Estimated by a model fitted to DFT

Nb3S4(10-10)/KNbO3(010) stack by estimated r2SCAN+rVV10 (remark: this method failed a lab check: work of separation) → work of interfacial separation 1.48 J m⁻²
TbTe(100)/Nb3S4(10-10) stack by estimated r2SCAN+rVV10 → work of interfacial separation 1.22 J m⁻²
Ru(0001)/CaSe(100) stack by estimated r2SCAN+rVV10 (remark: this method failed a lab check: work of separation) → work of interfacial separation 1.28 J m⁻²
ScPt3(111)/Ti3AlN(100) stack by estimated r2SCAN+rVV10 → work of interfacial separation 3.93 J m⁻²